Properties predicted by machine learning for real and hypothetical materials.

crystal & symmetry & method & clamped-ion dielectric permittivity ε(∞) \\
\hline
strontium manganese oxide (Sr$_{3}$MnO$_{4}$) & C2/m & ML-DFT-HSE06 & 3.65 \\